## TaNbReSe6 in P1
ML-r2SCAN+rVV10 results
predicted bandgap: 0.0 eV